# Estimates from a network trained on simulations

TiN(100) contact on BaSi2O5(100); ML-r2SCAN+rVV10 with HSE06 band edges (remark: this method failed a lab check); electron barrier 1.79 eV
TiIr3/6H-SiC(0001) contact; ML-r²SCAN; interface energy 1.25 J/m²
LaAlO3/K0.5Na0.5Ta0.75Nb0.25O3 on LaInO3(001); an ML model of a dielectric-dependent hybrid+SOC (remark: this method failed a lab check); hole barrier from the first layer into the second 0.03 eV
In2Te2S in I41md; ML-r2SCAN and r2SCAN+rVV10; static dielectric constant 8.6